Co(0001)–1L HfS2 interface / ML-r2SCAN+rVV10 / unrelaxed work of separation W_sep 1.2 J m⁻²
La2Ir3AgAs4 (space group P-4m2, No. 115) / ML-DFT (r2SCAN) / unscreened plasma frequency 3.7 eV
C2/m TaSb2(10-1) on P3121 AlAsO4(01-12) / ML-r2SCAN+rVV10 with HSE06 band edges (remark: this method failed a lab check) / electron injection barrier 1.8 eV
a-Be0.7Hf0.3O1.3 in contact with GaN / ML-r2SCAN with hybrid band edges (remark: a learned potential made the glass; this method failed a lab check) / conduction-band offset ΔEc (Be0.7Hf0.3O1.3 relative to GaN) 2.5 eV